amorphous 44Ga₂O₃·43In₂O₃·13Ta₂O₅ | ML-r2SCAN+rVV10 (remark: a learned potential made the glass) | E-modulus: 109 GPa
rubidium metatitanate(113) surface (space group Cmcm, No. 63) | ML-DFT-r2SCAN | ionisation energy: 4.20 eV
P3121 BeF2(10-10) on F-43m InAs(110) | ML-r2SCAN+rVV10 (remark: this method failed a lab check) | work of interfacial separation: 0.59 J m⁻²
amorphous Sb49La44Y7 oxynitride with 30% N | an ML model of a learned potential | mass per unit volume: 5.53 g/cm^3
Y₂SiO₅(111̄) [C2/c]/LiNbO₂(0001) [P6₃/mmc] interface | ML-r2SCAN+rVV10 with HSE06 band edges | valence-band edge of Y₂SiO₅ above that of LiNbO₂: -4.00 eV
AlGaGeB2O8 (space group I4mm) | ML-DFT-HSE06 | predicted energy gap: 5.42 eV
Y₈PSe₃S₃ (space group R3̄m, No. 166) | ML-DFT-r2SCAN | free-carrier plasma frequency: 2.64 eV
LiFe4TlC42S8 (space group P3) | ML-DFT-PBEsol | bulk modulus: 96 GPa
amorphous Si63B25Ir7W5 oxide | ML-r2SCAN+rVV10 (remark: a learned potential made the glass) | density (d): 2.74 g/cm^3
Rb₃MgRuBr₉ (space group P3m1, No. 156) | ML-DD-r2SCANH with spin-orbit coupling | predicted energy gap: 2.29 eV
dimagnesium silicate (space group Pnma, No. 62), arsenic atom occupying a silicon lattice site (AsSi) | an ML model of the study of a defect (r2SCAN, against HSE06's band edges) (remark: further charges may be stable) | defect formation energy for a midgap Fermi level, minimized over the allowed atomic chemical potentials: 0.96 eV
HfZr₄Se₁₀ (space group P3̄m1, No. 164) | ML-r2SCAN+rVV10 | shear modulus: 23.1 GPa
Sn3SbPdPt (space group Pn-3m) | ML-DFT-r2SCAN | shear modulus: 21.6 GPa
Ir(110)/WS₂ monolayer contact | ML-r2SCAN+rVV10 | ideal work of separation (unrelaxed): 1.76 J m⁻²
Ga2RuO6 (space group P42/mnm), neutral Ga vacancy, Ga-rich | ML-r2SCAN+rVV10 | defect formation energy: 7.12 eV
MgCrP₂O₇ (space group C2, No. 5) | ML-r2SCAN+U | effective mass (holes): 17.1 m₀
langasite-type barium tantalum gallium silicate, temperature: 300 K | ML-DFT-r2SCAN | phonon thermal conductivity of the isotopically pure crystal: 2.96 W/(m K)
amorphous Si₀.₃₈Al₀.₂₂Ta₀.₂₁Sc₀.₁₉O₁.₇₃₄N₀.₁₁₁ | ML-DFT-r2SCAN (remark: a learned potential made the glass) | formation energy: -2.97 eV atom⁻¹
Ca(N3)2 (space group Fddd) | ML-DFT-r2SCAN | static εr: 6.9
FeIr₆Si(111) surface (space group Fm3̄m, No. 225) | ML-RPBE | RPBE adsorption energy of H: -0.42 eV
CoIn2AlO6 (space group Amm2), (111) surface, from the bulk band edges | ML-DFT-HSE06 | ionisation energy: 7.34 eV
FrFe₂Cl₇ (space group C2/m, No. 12) | ML-r2SCAN+U+rVV10 | E_form: -1.29 eV atom⁻¹
LaPd₃(111) [Pm3̄m] on a SrO₂H₂(0001) [P3̄m1] substrate | ML-r2SCAN+rVV10 with HSE06 band edges (remark: this method failed a lab check) | n-type Schottky barrier height: 1.32 eV
Zr3Au on In2AsP(001) | ML-DFT-r2SCAN | interface energy per unit area: -0.89 J m⁻²